{"formula": "HgGa2SiP4", "sg": "Pmn21", "xc": "ML-HSE", "energy of formation [eV/atom]": -0.3}
{"formula": "Al6CuGa3", "sg": "P21/m", "xc": "ML-r²SCAN", "energy of formation [eV/atom]": 0.0}
{"formula": "Mo19N27", "sg": "#157", "xc": "ML-DFT-LDA", "energy of formation [eV/atom]": -0.6}
{"formula": "Na3ScInSe2S2", "sg": "#1", "xc": "ML-r2SCAN+rVV10", "energy of formation [eV/atom]": -1.4}